{"formula": "Tm4O4(YO3)Cl", "sg": "P21/c", "xc": "ML-HSE06 hybrid DFT", "remark": "4f levels left out", "predicted energy gap [eV]": 5.8}
{"formula": "KZn4(AsO4)3", "sg": "Pccn", "xc": "ML-HSE06 hybrid DFT", "predicted energy gap [eV]": 4.5}
{"formula": "PdV4Se8", "sg": "P63/mmc", "xc": "ML-HSE06 hybrid DFT", "predicted energy gap [eV]": 0.0}
{"formula": "InGeTe3", "sg": "R-3", "xc": "ML-DD-RSH-CAM with spin-orbit coupling", "predicted energy gap [eV]": 0.9}
{"formula": "Ba₃AlSb₃", "sg": "Cmce", "xc": "ML-HSE06 with spin-orbit coupling", "predicted energy gap [eV]": 0.8}
{"formula": "MgGa6GeAs8", "sg": "F-43m", "xc": "ML-HSE06 hybrid DFT", "predicted energy gap [eV]": 0.6}
{"formula": "NaLi₃Sn₃S₈", "sg": "C2/m", "xc": "ML-HSE06 hybrid DFT", "predicted energy gap [eV]": 2.4}
{"formula": "Zr₂Mn₆V₃Po₂Ru₅", "sg": "Fm3̄m", "xc": "ML-DD-r2SCANH", "predicted energy gap [eV]": 0.2}